Surrogate-model predictions

formula; method; remark; work of separation W_sep [J m⁻²]
YbPd(111) [Pm3̄m]/cobalt aluminide (110) [Pm3̄m] interface; ML-predicted r2SCAN+rVV10; -; 2.84
yttrium orthoaluminate (100) with a Cu₃Au(111) overlayer; ML-predicted r2SCAN+rVV10; this method failed a lab check: a work of adhesion's change between two substrates; 1.02
NbRu(101) [P4/mmm]/KNdS₂(101̄1) [R3̄m] interface; ML-predicted r2SCAN+rVV10; this method failed a lab check: work of separation; 1.3
platinum(111) [Fm3̄m]/indium arsenide (111)A [F4̄3m] interface; ML-predicted r2SCAN+rVV10; this method failed a lab check: work of separation; 2.72
copper(100) [Fm3̄m]/scandium dodecaboride (111) [Fm3̄m] interface; ML-predicted r2SCAN+rVV10; -; 4.16
dinickel silicide (210) with a titanium(0001) overlayer; ML-predicted r2SCAN+rVV10; this method has passed no lab check, and failed one on pairs that react; 4.65
beryllium(0001) [P6₃/mmc]/MgAu(110) [Pm3̄m] interface; ML-predicted r2SCAN+rVV10; -; 2.22
C2/m NbSb2(10-1) on Pmn21 Te2SO7(010); ML-predicted r2SCAN+rVV10; this method failed a lab check: work of separation; 0.19
P63/mmc AuSn(10-10) on Pa-3 CuS2(100); ML-predicted r2SCAN+rVV10; -; 0.82
C2/m Ni3Sn4(100) on Cmcm BaPd(111); ML-predicted r2SCAN+rVV10; -; 2.15
Y₃Ge₄(001) [Cmcm]/strontium(101̄0) [P6₃/mmc] interface; ML-predicted r2SCAN+rVV10; -; 1.49
thallium(101̄1) [P6₃/mmc]/hafnium carbide (100) [Fm3̄m] interface; ML-predicted r2SCAN+rVV10; -; 1.13